Estimates, from a fitted model

For each compound: ML-estimated energy of formation [eV/at.]; ML-estimated room-temperature thermal conductivity [W m⁻¹ K⁻¹]
SnYbSrHS<sub>5</sub>: -1.39 1.4
Sn<sub>2</sub>Rb<sub>2</sub>IF<sub>5</sub>: -2.36 0.8
CsO<sub>3</sub>: -0.68 0.8
InMn<sub>3</sub>: -0.04 6.0
CePt3: -0.94 5.1
La<sub>0.59</sub>Ce<sub>0.41</sub>Sn<sub>3</sub>: -0.62 18
Al<sub>4</sub>Tb: -0.37 25
Mg4Sb2O9: -2.50 7.8
Er<sub>0.1</sub>Y<sub>0.9</sub>As: -1.65 3.2
Cs2Sn3I10: -0.81 0.30
K3Na13Ti3Mo2O20: -2.30 1.5
Lu<sub>4</sub>Sr<sub>3</sub>O<sub>9</sub>: -3.59 2.3
NdSmO<sub>3</sub>: -3.77 2.1
Nb<sub>0.3</sub>V<sub>2.7</sub>S<sub>4</sub>: -1.17 2.9
PrAlAgF7: -3.47 1.0
Mn<sub>0.96</sub>Pb<sub>0.04</sub>Se<sub>2</sub>: -0.60 2.2
P<sub>5</sub>S<sub>4</sub>: -0.19 3.2
AgAlH<sub>4</sub>: 0.04 2.3
Sb<sub>4</sub>Te<sub>5</sub> (P-3m1, #164): -0.12 1.1
LuRhS3: -1.36 3.7
CoNb<sub>2</sub>As: -0.50 10
TbBrO: -3.27 3.1
Na<sub>12</sub>Sb<sub>4</sub>S<sub>13</sub>: -1.00 1.0
Ni<sub>4</sub>Sn<sub>7</sub>Ce<sub>5</sub>: -0.72 1.9
Mo2Be: -0.13 39
KNaO<sub>7</sub>P<sub>2</sub>Zn: -2.49 1.4
SnHg (I4<sub>1</sub>/acd, #142): -0.03 33
ZrN<sub>0.094</sub>C<sub>0.846</sub>: -1.15 27
WIn<sub>3</sub>K<sub>3</sub>N<sub>6</sub>: -0.32 3.8
H4VS5: -0.39 2.4
TlCo<sub>3</sub>: 0.20 15
AgTi<sub>2</sub>As<sub>3</sub>O<sub>12</sub>: -1.95 2.3